Machine-learning estimates, not calculations

- 4H-SiC, Sc on C's site next to Se on Si's site: estimated HSE06 binding energy for all-neutral constituents 2.44 eV
- m-HfO2, Be interstitial paired with a C_i interstitial: estimated HSE06 binding energy (positive if they attract) (between neutral defects) 3.99 eV
- wurtzite GaN (P63mc), one La atom in place of a host Ga atom next to Sn on the Ga sublattice: estimated HSE06 defect-pair binding energy for La_Ga(0) + Sn_Ga(+1) → La_Ga–Sn_Ga(+1) 0 eV